| Compound | Functional | Remark | Result |
|---|---|---|---|
| glassy GeSiTe (atomic ratio Ge:Si:Te = 5:56:39) | ML-r²SCAN+rVV10 | a learned potential made the glass | density 3.97 g/cm³ |
| cubic CaO(100)/rhombohedral MgPSe3(0001) heterostructure | ML-r²SCAN+rVV10 with HSE06 band edges | - | valence offset (film less substrate) 1.27 eV |